Estimates from a network trained on simulations for materials that may not exist

[ML-DFT-r2SCAN] tetragonal Ir2Co7Ga8AlLa3 in P4/mmm: ω_p = 2.5 eV
[ML-DFT-r2SCAN] orthorhombic Sr3C4 in Cmcm: ω_p = 1.8 eV
[ML-DFT-r2SCAN] monoclinic ScGe2Te3Pd2Pt in C2/m: ω_p = 2.8 eV
[ML-r²SCAN+rVV10] monoclinic V2TiS6 in C2/m: ω_p = 1.6 eV
[ML-DFT-r2SCAN] Hf5Ti9InBi3Au2 in I4/mcm: ω_p = 1.9 eV
[ML-DFT-r2SCAN] hexagonal In2Au6Y in P-62m: ω_p = 5.1 eV
[ML-DFT-r2SCAN] rhombohedral Fe8NiLa3 in R3m: ω_p = 2.4 eV
[ML-DFT-r2SCAN] tetragonal CuTa8 in I4/mmm: ω_p = 4.8 eV